Formula	Space group	Method	Frequency of the highest polar LO mode [cm^-1]
Y6WO12	R-3	ML-DFT-r2SCAN	738